Output of a DFT surrogate for known or invented materials (not simulated directly)

ML-r2SCANh predicts that CsBiGeO4 (space group P21/m) has a formation energy from the elements of -1.67 eV/atom.
ML-r²SCAN gives In5Zr10B6C4 (space group P-6m2, no. 187) a bulk elastic modulus of 146 GPa.
ML-HSE06 gives S on Zn's site in Zn2TeS (space group Cm) (remark: further charges may be stable) a donor level (+/0) above Ev of 0.22 eV.
ML-r²SCAN predicts that the (0001) facet of Na-Ni-Hg compound NaNi3Hg5 (space group P6/mmm, no. 191) has a workfunction of 3.46 eV.
ML-r²SCAN predicts that barium copper carbide (Ba3CuC2) (space group Pnma, no. 62) has an unscreened plasma frequency of 1.65 eV.
ML-r²SCAN gives the (0001) facet of copper telluride (Cu2Te3) (space group R-3m, no. 166) an adsorption energy of OOH calculated with the r²SCAN functional of 4.41 eV.
ML-r²SCAN gives the Ba-Ca-Ga-Ag compound Ba12CaGa2Ag3 (space group P2_1, no. 4) (remark: without LO-TO splitting) a maximum zone-center phonon frequency (no LO-TO splitting) of 143 cm⁻¹.
ML-HSE06 + spin-orbit coupling gives the Ga0.8125In0.1875As/Al0.75In0.25Sb heterojunction (substrate: GaAs(001)) (remark: this method failed a lab check) a conduction band lineup (In0.25Al0.75Sb measured from In0.1875Ga0.8125As) of 0.18 eV.
ML-HSE06 gives C on P's site in Ba3SnP3 (space group P21/c) (remark: further charges may be stable) a donor level (+/0) above Ev of 0.17 eV.
ML-r2SCAN+U gives CoZnCa4Si4O14 (space group P-4, no. 81) an electron effective mass m* of 0.52 m0.
ML-r2SCAN with HSE06 band edges predicts that InGaP2(001) with a trinickel silicide overlayer (remark: this method failed a lab check) has a ΦBn of 0.86 eV.
ML-r2SCAN+rVV10 predicts that a cubic ScPd3(100)/rhombohedral gallium oxide (0001) junction, lattice match 2 (remark: this method failed a lab check) has a work of separation of 2.33 J m-2.
ML-HSE06 predicts that Zn3TiO5 (space group P21) has a total (electronic + ionic) dielectric constant of 12.9.
ML-r2SCAN on a learned potential's paths predicts that Ga migration by the interstitial mechanism in Ga8SbAs7 (space group F-43m) (charge: 3, path: the easiest) has an E_mig of 0.76 eV.
ML-r2SCAN+rVV10 with HSE06 band edges predicts that Va(Zn) in AlZnCdAsSe2 (space group P2, no. 3) (remark: further charges may be stable) has a donor level (+/0) above Ev of 0.27 eV.
ML-r2SCAN+rVV10 with HSE06 band edges gives Cu3Au(111) on ZnTiO3(0001) (ilmenite structure) a ΦBn of 2.17 eV.